Properties predicted by machine learning (not calculations).

The (010) surface of Na2MgSnS4 [Pc] was studied in ML-r²SCAN, where its ionisation energy equals 6.01 eV. ZnHf$_2$La$_3$ [P4/mmm] was studied in ML-r²SCAN, where its formation enthalpy equals 0.02 eV atom⁻¹. The (110) surface of Sc5ZrRu4 [P4/mmm] was studied in ML-r²SCAN, where its work function equals 3.92 eV. Within ML-r²SCAN, BeRe$_2$MoN$_2$(100) surface [Pnnm] is found to have a work function of 4.55 eV.